Tl impurity in Cu at T = 900 K
functional: ML-DFT-r2SCAN
free energy of segregation to grain boundaries: -0.72 eV

Li2ScO2F (Pmmn)
functional: ML-DFT-HSE06
electronic permittivity: 3.03

TiNb4C4 (C2/m), (201) surface
functional: ML-DFT-r2SCAN
surface energy: 2.37 J/m2

aluminum(100) [Fm3̄m]/ruthenium dioxide (100) [P4₂/mnm] interface, lattice match 2
functional: ML-r2SCAN+rVV10
remark: this method failed a lab check
work of separation: 4.51 J/m²

InMg₂ (P6̄2m, hexagonal)
functional: ML-DFT-r2SCAN
shear modulus: 18.7 GPa

manganese monosilicide deposited on Ga₂AsP(110)
functional: ML-DFT-r2SCAN
interface energy: 2.15 J/m²

BaSr4P2Pt2 (I-4)
functional: ML-DFT-r2SCAN
formation energy: -1.06 eV/atom

R-3m LiRhO2(0001) on I-42d CuInS2(110)
functional: ML-r2SCAN+rVV10
remark: this method failed a lab check
work of separation: 0.63 J/m²

Ga₃SiSr₄ (Pmm2, orthorhombic)
functional: ML-DFT-r2SCAN
shear modulus: 23.1 GPa

Cs₂OsF₆ (cesium hexafluoroosmate(IV)) (P3̄m1, trigonal)
functional: ML-DFT-r2SCAN
static dielectric constant: 6.16

YSeF (yttrium selenide fluoride) (P6₃mc, hexagonal)
functional: ML-DFT-r2SCAN
hole mass: 0.81 m_e

lacroixite (AlFNaO₄P)
functional: ML-DFT-HSE06
electronic permittivity: 2.45